Estimates, from a fitted model

For each compound: ML-estimated Debye characteristic temperature [kelvins]; ML-estimated α_L [10⁻⁶/K]
Sr2HgS3, 230 13.3
SrGa0.5Al0.5Ge, 280 15.3
FePd4Si (P4/mcc), 300 13.1
FePt2S2, 260 9.0
LaSn2Rh, 230 13.4
As2SPt, 290 8.8
Cr2PbC, 290 12.0
Co2GeNb, 350 10.3